Neural-network predictions for possibly hypothetical materials:

ML-r2SCAN+rVV10 with HSE06 band edges predicts that Sr-terminated SrZrO3(101) (orthorhombic perovskite structure) covered by Li(110) has an n-type Schottky barrier height of 1.01 eV. ML-r²SCAN gives Zn2SiO4 (space group I-42d) (remark: without LO-TO splitting) a maximum zone-center phonon frequency (no LO-TO splitting) of 932 cm⁻¹.